ML-r²SCAN+rVV10 with HSE06 band edges gives CuAu(101) bonded to LiGaO2(010) an electron barrier of 1.99 eV.
ML-r²SCAN+rVV10 with HSE06 band edges predicts that CuPd(110) bonded to KBr(001) has an electron barrier of 2.36 eV.
ML-r²SCAN+rVV10 with HSE06 band edges gives Cu(111) bonded to La2SiO5(−101) an electron barrier of 2.84 eV.
ML-r²SCAN+rVV10 with HSE06 band edges predicts that V(110) bonded to PbWO4(001) has an electron barrier of 1.18 eV.
ML-r²SCAN+rVV10 with HSE06 band edges gives Tl(0001) bonded to KBr(110) an electron barrier of 2.10 eV.
ML-r²SCAN+rVV10 with HSE06 band edges gives V(110) bonded to MgTiO3(10−14) an electron barrier of 0.83 eV.
ML-r²SCAN+rVV10 with HSE06 band edges predicts that Pt(111) bonded to YF3(111) has an electron barrier of 5.29 eV.
ML-r²SCAN+rVV10 with HSE06 band edges predicts that Os(0001) on NaCl(110) (rock salt structure) has an electron barrier of 2.84 eV.
ML-r²SCAN+rVV10 with HSE06 band edges gives Cr(110) on YF3(010) (β-YF3 structure) an electron barrier of 3.38 eV.
ML-r²SCAN+rVV10 with HSE06 band edges gives TiN(001) bonded to LaInO3(100) an electron barrier of 0.78 eV.
ML-r²SCAN+rVV10 with HSE06 band edges predicts that Ta(110) on SrO(001) (rock salt structure) has an electron barrier of 0.60 eV.
ML-r²SCAN+rVV10 with HSE06 band edges gives Co(0001) bonded to β-gallia-structured Ga2O3(010) an electron barrier of 1.08 eV.
ML-r²SCAN+rVV10 with HSE06 band edges predicts that RuAl(110) on ZnAl2O4(001) (spinel structure) has an electron barrier of 2.51 eV.
ML-r²SCAN+rVV10 with HSE06 band edges gives Nb(110) bonded to CaTiO3(001) an electron barrier of -0.02 eV.
ML-r²SCAN+rVV10 with HSE06 band edges gives Pt3Sn(111) bonded to LaScO3(100) an electron barrier of 3.02 eV.
ML-r²SCAN+rVV10 with HSE06 band edges gives Sb(0001) bonded to ZnGa2O4(001) an electron barrier of 1.25 eV.